README: all listed values are machine-learned estimates of what the stated method would give and should not be cited as calculations or measurements. Some random noise has been added.

The ML-estimated HSE value of the binding energy (positive if they attract) (between neutral defects) for Ti on Zn's site next to interstitial Ag in InGaZnO4 (P2/m, an ordered alloy) is about -0.4 eV.
If you need the binding energy (positive if they attract) (between neutral defects) for the Br-Pd pair (Br_O–Pd_Zn) in ZnO, ML-estimated HSE gives about 1.6 eV.
Checked the ML-estimated HSE binding energy (positive if they attract) (between neutral defects) for Fe_i–Zr_i in anatase TiO2 (I41/amd, #141) and got -0.2 eV.
If ML-estimated HSE is used for an interstitial Fe atom adjacent to an interstitial Ti atom in θ-Al2O3, the resulting E_bind (neutral defects, isolated defects minus complex) is 2.8 eV.
Property: complex binding energy (positive means attraction) for neutral defects; system: Zn on Ti's site next to interstitial Ag in rutile TiO2 (P42/mnm); ML-estimated HSE value: about 3.59 eV.
Next is a chlorine dopant on a tellurium site next to the molybdenum interstitial in zinc-blende cadmium telluride, where ML-estimated HSE puts the binding energy (positive if they attract) (between neutral defects) at about 0.79 eV.
At the ML-estimated HSE level, the Eb for neutral pair from neutral constituents (positive means attraction) for Au on Zn's site next to N on Te's site in ZnTe (F-43m) is 0.21 eV.
With exchange and correlation described by ML-estimated HSE, the association energy (neutral defects, positive if bound) for the As_N-Bi_Ga complex in wurtzite gallium mononitride is 0.4 eV.
In this work, the pair binding energy (positive means attraction) for neutral pair from neutral constituents for Y on Cu's site next to interstitial Pt in Cu2O (Pn-3m) at the ML-estimated HSE level is about 1.12 eV.
In the ML-estimated HSE description of a complex of interstitial copper and a tin-for-indium substitution in CuAu-I ordered As2GaIn (alloy with ordered site occupancy), the pairing energy (energy released on pairing) for neutral pair from neutral constituents is about 0.2 eV.
At the ML-estimated HSE level, the E_b (neutral defects, positive means attraction) for interstitial Cr next to interstitial F in β-Ga2O3 (C2/m) is 3.8 eV.
With ML-estimated HSE, the pair binding energy (energy of the isolated neutral defects minus that of the neutral pair) for Pd occupying one W site next to H occupying one S site in WS2 monolayer is 1.99 eV.
Turning to a Cr–Bi defect pair (CrLa–BiLa) in A-La₂O₃, the ML-estimated HSE pair binding energy (energy released on pairing) for neutral pair from neutral constituents amounts to about 0.1 eV.
